Surrogate-model predictions

Within surrogate DFT-HSE06, a defect pair of the carbon self-interstitial and potassium at an interstitial site (Cᵢ–Kᵢ) in 4H-SiC (remark: shallow levels aren't counted) is found to have a transition level ε(0/1-) measured from the VBM of 2.17 eV.
A defect pair of a lutetium dopant on a hafnium site and copper at an interstitial site (Lu(Hf)–Cuᵢ) in polar orthorhombic HfO₂ (space group #29) was studied in ML-predicted DFT-HSE06 (remark: shallow levels aren't counted), where its transition level ε(2+/1+) measured from the VBM equals 0.68 eV.
A defect pair of a rhenium dopant on an aluminum site and a tin dopant on an aluminum site (Re(Al)–Sn(Al)) in alpha-Al₂O₃ (space group #167) was studied in ML-DFT-HSE06 (remark: shallow levels aren't counted), where its transition level ε(0/1-) measured from the VBM equals 5.64 eV.
Within ML-DFT-HSE06, Ca on Zr's site next to Sc on Zr's site in HfZrO4 (space group Pc) (an ordered alloy) (remark: shallow levels aren't counted) is found to have a transition level ε(0/1-) measured from the VBM of 1 eV.